Properties predicted by machine learning for possibly hypothetical materials.

## SiCo2Al (space group C2/m), (31-1) surface plane
ML-r2SCAN results
E_ads(C) from r2SCAN: 2.26 eV

## magnesium tungsten silicide (Mg9W4Si) (space group P6_3/mmc), (10-10) surface plane
ML-RPBE results
RPBE-calculated hydrogen adsorption energy ΔE_H*: -0.40 eV

## Pt-Be compound PtBe2 (space group P6_3/mmc), (10-11) surface plane
ML-RPBE results
DFT-RPBE CO adsorption energy: -1.06 eV

## Nb5Si2S4 (space group I4/mcm), (201) surface plane
ML-RPBE results
RPBE-calculated sulfur adsorption energy ΔE_S*: 0.25 eV

## bismuth copper sulfide (BiCu3S4) (space group I-42m), (001) surface plane
an ML model of the study of adsorption in HSE06 (starting from r2SCAN+rVV10's structures) results
E_ad of S using HSE06: 0.63 eV

## V-Fe compound V2Fe (space group Fmmm), (111) surface plane
ML-r2SCAN results
E_ads(Cl) from r2SCAN: -2.51 eV

## calcium beryllium nitride (Ca2BeN2) (space group C2/m), (001) surface plane
an ML model of the study of adsorption in HSE06 (starting from r2SCAN's structures) results
E_ad of S using HSE06: -1.63 eV

## Nd-Ni-Bi compound Nd2Ni2Bi (space group Immm), (001) surface plane
ML-RPBE results
RPBE-calculated hydrogen adsorption energy ΔE_H*: -0.37 eV

## iron lead silicide (Fe3Pb2Si) (space group P6_3/m), (0001) surface plane
ML-RPBE results
DFT-RPBE OH adsorption energy: -0.10 eV

## hafnium copper nitride (Hf4CuN2) (space group Cmcm), (011) surface plane
ML-RPBE results
DFT-RPBE CO adsorption energy: -2.52 eV

## zinc lanthanum indium oxide (ZnLaInO4) (space group Pca2_1), (100) surface plane
an ML model of the study of adsorption in HSE06 (starting from r2SCAN+rVV10's structures) results
E_ad of S using HSE06: 0.43 eV

## platinum silicide (PtSi3) (space group Pm-3m), (111) surface plane
ML-r2SCAN results
E_ads(H) from r2SCAN: -0.40 eV